Estimates, from a fitted model

Columns: ML-estimated formation enthalpy [eV/atom]; ML-estimated melting point [K]; ML-estimated bulk modulus K [GPa]
KAgRh4O7, -1.0, 1537, 160
ErFO, -4.2, 2379, 150
CaSe3O7, -1.4, 813, 34
HfAl1.14Zn1.86, -0.42, 1488, 110
PtP, -0.57, 1382, 190
OSi3, -0.75, 1265, 78
TiNi5 [F-43m], -0.29, 1579, 200
Ba3ErRhO6, -2.8, 1959, 110
Sr9Yb2Co6O21, -2.5, 1741, 120
NbMo2, -0.04, 2579, 250
NaTaAs2 [R-3m], -0.47, 1290, 51
Eu2Mg, -0.15, 910, 16
NaTmV4Se10S2, -0.9, 1140, 44
LaBi5, -0.39, 863, 46
In9Te2, -0.14, 536, 35
Lu2Te4S11, -0.62, 903, 27
S12W, -0.17, 486, 12
Mg12As5, -0.51, 1337, 49
CsGaH4, -0.25, 469, 9
aluminum monobromide, -0.9, 698, 19
MgMn2, 0.00, 1362, 80
CuAs3, -0.03, 853, 68
cobaltic oxide, -1.3, 1777, 240
NSi [C2/c], -1.2, 1896, 100
Ti4Ag, -0.03, 1417, 110
AsPt, -0.43, 1155, 150
Rb2PdF4, -2.4, 942, 27
BRh, -0.43, 2014, 260
GdO3, -2.5, 1661, 120
Mn5Pb3, 0.04, 1098, 48
Lu3Ni4, -0.50, 1369, 110
In4SnS4, -0.61, 956, 36